These calculated values have been blurred a little, so none is exact

| Formula | Space group | Case | Functional | Remark | Result |
|---|---|---|---|---|---|
| In2O3 | Ia-3 | C migration by the interstitial mechanism, bixbyite, charge +4 | approximate r2SCAN | - | migration barrier for 3D diffusion 1.77 eV |
| bulk 2H-WSe2 | P63/mmc | interstitial Cl (Cl_i) diffusion, charge state -1 | approximate HSE06 | r2SCAN's barrier changed by -0.29 eV from the smaller supercell to the larger, so it may not be converged in the cell's size | energy barrier for migration within the (0 0 1) plane 1.91 eV |
| hexagonal BN | P63/mmc | interstitial Sn (Sn_i) diffusion, charge state 0, unpaired electrons: 2 | approximate r2SCAN | - | energy barrier for migration within the (0 0 1) plane 0.22 eV |
| monoclinic HfO2 | P21/c | interstitial Si (Si_i) diffusion, charge state +4 | approximate HSE06 | - | energy barrier for migration within the (1 0 0) plane 2.57 eV |
| tetragonal SnO | P4/nmm | interstitial Ge (Ge_i) diffusion, charge state +2 | approximate HSE06 | - | energy barrier for migration within the (0 0 1) plane 0.62 eV |
| bulk 2H-MoS2 | P63/mmc | interstitial Ar (Ar_i) diffusion, charge state 0 | approximate r2SCAN | r2SCAN's barrier changed by -0.35 eV from the smaller supercell to the larger, so it may not be converged in the cell's size | energy barrier for migration within the (0 0 1) plane 1.7 eV |
| Ni | - | vacancy-assisted diffusion of substitutional W on Ni sites | approximate r2SCAN | - | migration barrier for 3D diffusion 1.75 eV |
| rock salt TiC | Fm-3m | vacancy-assisted diffusion of substitutional Ru on Ti sites | approximate r2SCAN | The search reached its limit of time before it had tried every likely hop, so a lower path is likelier than usual; The C atoms round a vacancy of Ti can bond to each other in many ways, of which a search meets only some | migration barrier for 3D diffusion 5.75 eV |
| β-Si3N4 | P63/m | vacancy-assisted diffusion of substitutional C on N sites, charge state 0 | approximate r2SCAN | In r2SCAN a form with the empty site further from the guest, or the host further rearranged, lies up to 0.4 eV below the lowest compact form; The program warned of excitonic_instability at the lowest form or on the highest hop, so an electronic state may not be the lowest; At the highest saddle the closed shell isn't the lowest electronic state | migration barrier at least along [0 0 1] 5.56 eV |
| bixbyite Y2O3 | Ia-3 | interstitial Ge (Ge_i) diffusion, charge state 0 | approximate r2SCAN | - | migration barrier for 3D diffusion 0.98 eV |
| TiO2 | P42/mnm | In migration by the interstitial mechanism, rutile, charge +3 | approximate r2SCAN | In r2SCAN a form with the displaced host atom further from the guest, or the host further rearranged, lies up to 0.5 eV below the lowest compact form | migration barrier for 3D diffusion 1.1 eV |
| zinc blende BAs | F-43m | interstitial Br (Br_i) diffusion, charge state -1 | approximate HSE06 | - | migration barrier for 3D diffusion 1.24 eV |
| 3C-SiC | F-43m | vacancy-assisted diffusion of substitutional Al on Si sites, charge state -1 | approximate r2SCAN | The program warned of excitonic_instability at the lowest form or on the highest hop, so an electronic state may not be the lowest; At the highest saddle the closed shell isn't the lowest electronic state; If the spin changes on the way, to 2 unpaired electrons, the barrier in r2SCAN could be as low as 4.79 eV; If the spin changes on the way, to 2 unpaired electrons, the barrier in HSE06 could be as low as 5.42 eV | migration barrier for 3D diffusion 5.57 eV |
| Al2O3 | C2/m | C migration by the interstitial mechanism, θ-phase, charge -2 | approximate r2SCAN | - | ΔEm ([0 1 0] direction) 2.2 eV |
| AlAs | - | vacancy-assisted diffusion of substitutional Si on Al sites, charge state -2 | approximate HSE06 | - | migration barrier for 3D diffusion 2.64 eV |
| α-quartz GeO2 | P3121 | interstitial Br (Br_i) diffusion, charge state +1 | approximate HSE06 | - | ΔEm ([0 0 1] direction) 0.93 eV |